Learned estimates of DFT results for materials that may not exist (not simulated directly)

Calculations on sodium chromite (NaCrO2) (#166) with ML-r2SCAN and HSE06 yield a static permittivity of 8.5. Calculations on Y solute in Au at 850 K with ML-r2SCAN meta-GGA yield a free energy of segregation to grain boundaries of -0.39 eV. With ML-r2SCAN with HSE06 band edges, we obtain for PtSb on 3C-SiC(110) (remark: this method failed a lab check) an electron barrier of 0.69 eV. With ML-r2SCAN meta-GGA, we obtain for Lu2AlO(10-10) surface (#194) a surface energy of 1.10 J/m2. With ML-r2SCANh, we obtain for BaCdO2 (Fdd2) a predicted band gap of 2.64 eV. Calculations on Ga (010)/corundum-structured In2O3 (11−20) with ML-r2SCAN+rVV10 (remark: this method failed a lab check) yield a work of separation of 1.57 J/m². Calculations on α-Pt2Si (100) on a tetragonal SrMoO4 (001) substrate, coincidence cell 2 with ML-r2SCAN+rVV10 (remark: this method failed a lab check) yield a work of separation of 0.67 J/m². With ML-r2SCAN meta-GGA, we obtain for Y6Hf2Cu2SiO18 (#14) an energy of formation of -3.23 eV/atom. Calculations on GeV3OS4 (#55) with ML-r2SCAN+rVV10 yield a shear modulus of 48.8 GPa. With ML-r2SCAN, quasi-harmonic to first order, we obtain for niobium monoselenide (NbSe) (#194) a mean linear thermal expansion at 300 K by r2SCAN of 10.9 10⁻⁶/K. Calculations on trigonal Ag2BaS2 (10-11) on a tetragonal BiOCl (001) substrate with ML-r2SCAN+rVV10 (remark: this method failed a lab check) yield a work of separation of 0.37 J/m². Calculations on ZrAg3Si (#99) with ML-r2SCAN meta-GGA yield a predicted band gap of 0.00 eV. With an ML model of the study of adsorption in HSE06+D4 (starting from r2SCAN's structures), we obtain for CuTaS2(110) surface (#47) an adsorption energy of OH by HSE06+D4 of -0.78 eV. Calculations on Hf3Si4SnO16 (#62) with ML-r2SCAN+rVV10 yield a predicted band gap of 4.74 eV. Calculations on crystalline NbTa on amorphous ZrO2 with 7 O/nm² between them with ML-r2SCAN meta-GGA (remark: a learned potential made the glass; this method failed a lab check) yield an effective work function of 3.85 eV. With ML-r2SCAN+rVV10, we obtain for ordered CaTeS3 (#212) a hole mass of 2.31 m_e. Calculations on melt-quenched amorphous Ge12Se33Si28Te27 with ML-r2SCAN+D3 (remark: a learned potential made the glass) yield a formation energy of -0.15 eV/atom. With ML-r2SCAN meta-GGA, we obtain for Zr3SnLi2O9 (#14) (remark: without LO-TO splitting) a top optical phonon of 769 cm-1. With ML-r2SCAN+rVV10, we obtain for La5Bi4S(100) surface (#87) a work function of 3.33 eV. Calculations on a C15 YNi2 (100) contact on tetragonal AuI (001), coincidence cell 2 with ML-r2SCAN+rVV10 with HSE06 band edges (remark: this method failed a lab check) yield an electron barrier of 1.32 eV. Calculations on amorphous Te82Si11Ta7 oxide with ML-r2SCAN meta-GGA (remark: a learned potential made the glass) yield a static dielectric constant of 20.3. With ML-r2SCAN with HSE06's shift, we obtain for amorphous Ti41Al41Hf18 oxide (remark: a learned potential made the glass; this method failed a lab check) a predicted Tauc gap of 4.25 eV. Calculations on Cu3GeO5 (#51) (at 300 K) with ML-r2SCAN meta-GGA yield an isotopically pure lattice thermal conductivity of 9.1 W/(m K). Calculations on BaCaH3Br(101) surface (#62) with ML-r2SCAN meta-GGA yield an ionization energy of 4.99 eV. With ML-r2SCAN with HSE06 band edges, we obtain for H_i in Mg2SbN3 (#36) (remark: further charges may be stable) a transition level above valence band (+1/0) of 2.66 eV. Calculations on SmIn3Zn8 (#156) with ML-r2SCAN meta-GGA yield a shear modulus of 29.7 GPa. With ML-r2SCAN+rVV10, we obtain for melt-quenched amorphous Hf0.57Al0.25Ta0.18O1.965 (remark: a learned potential made the glass) a density of 8.02 g/cm³. With ML-r2SCAN meta-GGA, we obtain for Pt2Au2Cd (#166) an energy of formation of -0.14 eV/atom. With ML-r2SCAN meta-GGA, we obtain for ordered Sc0.5Al0.5N (#29) a mean lattice thermal conductivity with one isotope of each element at 300 K by the Boltzmann equation in r2SCAN of 36 W/(m K). With ML-r2SCAN+rVV10, we obtain for rhombohedral LiNbO3 (11-20) on a rock-salt NdN (100) substrate, coincidence cell 2 (remark: this method failed a lab check) a work of separation of 1.18 J/m². Calculations on amorphous Si15S39Te30Se16 with ML-r2SCAN+rVV10 (remark: a learned potential made the glass) yield a Young's modulus of 14.8 GPa. With ML-HSE06 hybrid DFT, we obtain for zinc indate (ZnIn2O4) (#227) a predicted band gap of 2.97 eV.